Machine-learning estimates for known or invented materials (not simulated directly)

ML-r2SCAN with HSE06 band edges run on Ti11SnO24 (P-31m), Sn vacancy, in the growth that favours it most (remark: further charges may be stable) finished: formation energy with Fermi level in mid gap = 2.63 eV
ML-DFT-r2SCAN run on TiPdAlGa (No. 216) finished: predicted band gap = 0.00 eV
ML-DFT-r2SCAN run on ordered Mg0.25Cd0.25Zn0.5S (No. 7) finished: bulk modulus = 68 GPa
ML-DFT-r2SCAN run on Hf24Zr10Ta16Ni5Sb25 (I422) finished: shear modulus = 72 GPa
ML-DFT-r2SCAN run on CdInGaS4 (No. 82), at 300 K finished: isotopically pure lattice thermal conductivity = 6.4 W/(m K)
ML-r2SCAN+rVV10 run on a-Ga2O3–In2O3–SiO2 (31 mol% Ga2O3, 27.8 mol% In2O3, 41.3 mol% SiO2) (remark: a learned potential made the glass) finished: formation energy = -2.20 eV/atom
ML-r2SCAN+rVV10 with HSE06 band edges run on I-42d CuGaS2(110) on P4mm BaTiO3(110) finished: valence offset (film less substrate) = 2.58 eV
ML-DFT-r2SCAN run on BaGe4O9 (No. 5) finished: mean lattice thermal conductivity with one isotope of each element at 300 K by the Boltzmann equation in r2SCAN = 4.4 W/(m K)